# Predictions of a model fitted to DFT for known or invented materials (not simulated directly)

Crystal & Space group & Method & Longitudinal sound velocity [km/s] \\
\hline
Zr$_{5}$Cu$_{4}$Zn & P4/mmm & ML-r2SCAN & 4.87 \\
Cd$_{4}$O(AsO$_{4}$)$_{2}$ & Pnma & ML-r2SCAN & 4.88 \\
Sr$_{2}$Cu$_{3}$ & P$\bar{3}$m1 & ML-r2SCAN+rVV10 & 3.33 \\
Hf$_{2}$MoGa & P4/mmm & ML-r2SCAN & 4.40 \\